# Neural-network predictions

| Crystal | Symmetry | Theory | Result |
|---|---|---|---|
| RuPd₅Te | P-3m1 | ML-r²SCAN | Drude plasma frequency 3.65 eV |
| CaZn₂Pd₂ | I4/mmm | ML-r²SCAN | Drude plasma frequency 5.29 eV |
| Ag₆RhSb₂ | Immm | ML-r²SCAN | Drude plasma frequency 4.28 eV |
| Hf₂Mo₃Al₄ | Fmmm | ML-r²SCAN | Drude plasma frequency 3.41 eV |
| SnPd₇Se₁₆ | P4/nmm | ML-r²SCAN | Drude plasma frequency 2.52 eV |
| Mn₈Al₅Fe₁₆SiB₈ | Cm | ML-r²SCAN | Drude plasma frequency 2.10 eV |
| LaMg2Ag8 | C2/m | ML-r²SCAN | Drude plasma frequency 4.27 eV |
| Na2Sn3GeAs4 | R3m | ML-r²SCAN | Drude plasma frequency 1.43 eV |
| La₃Zn₃Pt₂Rh₄ | Pmmn | ML-r2SCAN, from the Fermi surface | mean plasma energy ħω_p 2.89 eV |
| La₂Sc₆Si₇Pd₆Ru₄ | C2/c | ML-r²SCAN | Drude plasma frequency 1.74 eV |
| La₈As₃Sb₃ | C2 | ML-r2SCAN+rVV10 | Drude plasma frequency 1.82 eV |
| SrPt₅Ge₁₂ | C2/m | ML-r²SCAN | Drude plasma frequency 2.74 eV |
| BiY₂Te₃ | P-3m1 | ML-r2SCAN+rVV10 | Drude plasma frequency 2.67 eV |
| Ti2Ni3Zn2 | R-3m | ML-r²SCAN | Drude plasma frequency 3.04 eV |
| Sr₄LaGe₃Au₁₃ | I4mm | ML-r²SCAN | Drude plasma frequency 3.60 eV |
| Mg₆InAg₄BiSb₄ | F-43m | ML-r²SCAN | Drude plasma frequency 2.94 eV |
| Ag2Cu2Al | Immm | ML-r²SCAN | Drude plasma frequency 7.65 eV |
| Mg₃Pt₄In | I4/mmm | ML-r²SCAN | Drude plasma frequency 6.74 eV |
| CaTcAg | P4/nmm | ML-r²SCAN | Drude plasma frequency 3.58 eV |
| VCo₂Ga | P4/mmm | ML-r²SCAN | Drude plasma frequency 3.66 eV |
| Y₅V₂Ni₁₂Sn₁₃Ir₁₀ | Cmmm | ML-r²SCAN | Drude plasma frequency 2.00 eV |
| PtCu5Al2 | P-4m2 | ML-r²SCAN | Drude plasma frequency 6.68 eV |
| CaLa₃Cu₂ | Pmc2₁ | ML-r²SCAN | Drude plasma frequency 2.11 eV |
| BaSr2As3Pt | Fmmm | ML-r²SCAN | Drude plasma frequency 2.02 eV |